# Machine-learning estimates

With ML-r2SCAN+rVV10, we obtain for Cd4SiSe6 (Cc, No. 9) (temp. 300 K) a lattice thermal conductivity without isotope scattering of 1.04 W m⁻¹ K⁻¹.